Surrogate-model predictions

compound, functional, remark, work of separation [J/m²]
Pmmn Cu3Al(001) on Fm-3m Cu(110), ML-r²SCAN+rVV10, -, 3.23
NbN(001) covered by La(001), ML-r²SCAN+rVV10, "this method has passed no lab check, and failed one on pairs that react", 1.98
Im-3m Mo(111) on F-43m ZnS(100), ML-r²SCAN+rVV10, this method failed a lab check: work of separation, 2.56
cubic BaNbO3(111) on cubic YZn(100), ML-r²SCAN+rVV10, -, 2
cubic ScPd3(110) on tetragonal Co2B(211), ML-r²SCAN+rVV10, -, 3.4
orthorhombic ZrTe5(021) on cubic Cu(100), ML-r²SCAN+rVV10, -, 1.36
P63/mcm Ti5Si3(0001) on P63/mmc SrAgP(0001), ML-r²SCAN+rVV10, this method failed a lab check: work of separation, 2.46
cubic ScAl3(100) on cubic ZrMo2(100), ML-r²SCAN+rVV10, -, 3.82
orthorhombic CrB4(001) on tetragonal ZnSb2O6(101), ML-r²SCAN+rVV10, this method failed a lab check: work of separation, 2.48
hexagonal AuSn(0001) on hexagonal MnBi(10-10), ML-r²SCAN+rVV10, -, 1.55
cubic Mo3Si(110) on trigonal MgBr2(0001), ML-r²SCAN+rVV10, this method failed a lab check: work of separation, 0.58
cubic SrTiO3(110) on cubic La2Zr2O7(110), ML-r²SCAN+rVV10, -, 1.1
hexagonal Cr2AlC(0001) on cubic Ba3SnO(111), ML-r²SCAN+rVV10, -, 2.32
orthorhombic ScGe(001) on trigonal ZrTe2(0001), ML-r²SCAN+rVV10, -, 0.8
cubic TbZn(110) on tetragonal BaO2(001), ML-r²SCAN+rVV10, this method failed a lab check: work of separation, 4.19
rhombohedral Ni3Se2(10-11) on hexagonal Zr(10-10), ML-r²SCAN+rVV10, -, 3.15
Fm-3m Rh2P(110) on I41/a BaMoO4(001), ML-r²SCAN+rVV10, this method failed a lab check: work of separation, 0.78
tetragonal Zr3Ge(100) on TaN(10-10) [P-62m], ML-r²SCAN+rVV10, -, 4.69
P63/mmc RhTe(10-11) on P-6m2 NbN(10-10), ML-r²SCAN+rVV10, -, 1.21
cubic HoRh(110) on cubic ZnSe(110), ML-r²SCAN+rVV10, this method failed a lab check: work of separation, 1.69
C2/m TaAs2(10-1) on Pnma MoGe2(100), ML-r²SCAN+rVV10, -, 2.91
Fm-3m MgSe(100) on R-3m NaYS2(10-14), ML-r²SCAN+rVV10, -, 1.16
cubic KMgF3(100) on cubic CaSe(100), ML-r²SCAN+rVV10, -, 0.49
P63/mmc Ti(10-11) on Im-3m W(100), ML-r²SCAN+rVV10, -, 6.06